N-terminated diamond(110) covered by ScNi₂Ga / ML-r²SCAN with HSE06 band edges (remark: this method failed a lab check) / electron injection barrier 2.44 eV
Si(111) covered by IrSn, with segregated S / ML-r²SCAN with HSE06 band edges (remark: this method failed a lab check) / electron injection barrier 0.52 eV
diamond(110) covered by Zr₅Si₃ / ML-r²SCAN with HSE06 band edges (remark: this method failed a lab check) / electron injection barrier 4.29 eV
ZnS(001) covered by Nb₃Au / ML-r²SCAN with HSE06 band edges (remark: this method failed a lab check) / electron injection barrier 1.18 eV
AlN(0001̄) covered by MgAg / ML-r²SCAN with HSE06 band edges (remark: this method failed a lab check) / electron injection barrier 2.28 eV
AlN(0001) covered by Mn₅Ge₃ / ML-r²SCAN with HSE06 band edges (remark: this method failed a lab check) / electron injection barrier 2.22 eV
CdS(0001) covered by HfNi₂Si₂ / ML-r²SCAN with HSE06 band edges (remark: this method failed a lab check) / electron injection barrier -0.15 eV
GaN(0001̄) covered by V / ML-r²SCAN with HSE06 band edges (remark: this method failed a lab check) / electron injection barrier 0.65 eV
4H-SiC(0001) covered by ZrH / ML-r²SCAN with HSE06 band edges (remark: this method failed a lab check) / electron injection barrier 0.94 eV
PdSn3 on BeTe(001) / ML-r²SCAN with HSE06 band edges (remark: this method failed a lab check) / electron injection barrier 1.78 eV
diamond(001) covered by Lu₃Si₅ / ML-r²SCAN with HSE06 band edges (remark: this method failed a lab check) / electron injection barrier 4.35 eV
GaAs(110) covered by YH₂ / ML-r²SCAN with HSE06 band edges (remark: this method failed a lab check) / electron injection barrier 0.46 eV
3C-SiC(110) covered by PtSi / ML-r²SCAN with HSE06 band edges (remark: this method failed a lab check) / electron injection barrier 0.65 eV
Pt3In on N-terminated diamond(001) / ML-r²SCAN with HSE06 band edges (remark: this method failed a lab check) / electron injection barrier 3.32 eV
ZnSe(110) covered by MoB / ML-r²SCAN with HSE06 band edges (remark: this method failed a lab check) / electron injection barrier 0.85 eV
Ga₂AsSb(110) covered by TaSi₂ / ML-r²SCAN with HSE06 band edges (remark: this method failed a lab check) / electron injection barrier 0.09 eV
AlAs(110) covered by NbRh₃ / ML-r²SCAN with HSE06 band edges (remark: this method failed a lab check) / electron injection barrier 0.84 eV
diamond(110) covered by PdSn₃ / ML-r²SCAN with HSE06 band edges (remark: this method failed a lab check) / electron injection barrier 4.15 eV
AlGaN₂(0001) covered by Pd₂As / ML-r²SCAN with HSE06 band edges (remark: this method failed a lab check) / electron injection barrier 1.77 eV
Rh3Se8 on AlN(000-1) / ML-r²SCAN with HSE06 band edges (remark: this method failed a lab check) / electron injection barrier 3.75 eV
Nb3Au2 on Ge(110) / ML-r²SCAN with HSE06 band edges (remark: this method failed a lab check) / electron injection barrier 0.57 eV
4H-SiC(0001) covered by Be / ML-r²SCAN with HSE06 band edges (remark: this method failed a lab check) / electron injection barrier 0.93 eV
diamond(001) covered by PdSn / ML-r²SCAN with HSE06 band edges (remark: this method failed a lab check) / electron injection barrier 4.50 eV
ZnO(101̄0) covered by Ru₂Si / ML-r²SCAN with HSE06 band edges (remark: this method failed a lab check) / electron injection barrier -0.12 eV
ScNiGa2 on α-Ga2O3(11-20) / ML-r²SCAN with HSE06 band edges (remark: this method failed a lab check) / electron injection barrier 0.37 eV
GaN(101̄0) covered by ScGe / ML-r²SCAN with HSE06 band edges (remark: this method failed a lab check) / electron injection barrier 0.88 eV
WIr3 on Si(110), with segregated Pd / ML-r²SCAN with HSE06 band edges (remark: this method failed a lab check) / electron injection barrier 0.68 eV
AlN(0001̄) covered by TaMoN / ML-r²SCAN with HSE06 band edges (remark: this method failed a lab check) / electron injection barrier 2.26 eV
AlN(0001̄) covered by VGe₂ / ML-r²SCAN with HSE06 band edges (remark: this method failed a lab check) / electron injection barrier 2.49 eV
InGaP₂(110) covered by Hf₃Rh₅ / ML-r²SCAN with HSE06 band edges (remark: this method failed a lab check) / electron injection barrier 0.78 eV
Ti3Au on GaN(10-10) / ML-r²SCAN with HSE06 band edges (remark: this method failed a lab check) / electron injection barrier 0.68 eV
InP(001) covered by Hf₃Rh₅ / ML-r²SCAN with HSE06 band edges (remark: this method failed a lab check) / electron injection barrier 0.36 eV